Ca2IrO4 (Pm) | ML-DFT-r2SCAN | estimated bandgap energy 0.04 eV
Tl7InC4 (thallium indium carbide) (#131) | ML-r2SCAN+rVV10 | estimated bandgap energy 0.00 eV
Li2Ba3Mg2Al8P12 (#8) | ML-DFT-r2SCAN | estimated bandgap energy 1.15 eV
K2VF5 (Aea2) | ML-r2SCAN+U | estimated bandgap energy 1.92 eV
CsPdSOF7 (P-1) | ML-DFT-r2SCAN | estimated bandgap energy 2.29 eV
VTc2Se4 (vanadium technetium selenide) (#1) | ML-DFT-r2SCAN | estimated bandgap energy 0.11 eV
Pb3MnTe4 (Pm-3m) | ML-r2SCAN+rVV10 | estimated bandgap energy 0.45 eV
Ba9Sc3Al6In14Au16 (#29) | ML-DFT-r2SCAN | estimated bandgap energy 0.00 eV
TiTaN (P3m1) | ML-DFT-r2SCAN | estimated bandgap energy 0.00 eV
TiGeO2 (#194) | ML-r2SCAN+U | estimated bandgap energy 0.00 eV
Mn3RuGaSb5 (Cmmm) | ML-r2SCAN+rVV10 | estimated bandgap energy 0.00 eV
intermetallic BaMgY4 (#65) | ML-DFT-r2SCAN | estimated bandgap energy 0.00 eV
Al3CrCo12Si2Rh6 (P3m1) | ML-DFT-r2SCAN | estimated bandgap energy 0.00 eV
TiP2O7 (C2/c) | ML-DFT-r2SCAN | estimated bandgap energy 3.30 eV
intermetallic Li5Rh2Ga2 (#12) | ML-DFT-r2SCAN | estimated bandgap energy 0.00 eV
Mn2Co4LaGe (manganese cobalt lanthanum germanide) (#166) | ML-DFT-r2SCAN | estimated bandgap energy 0.00 eV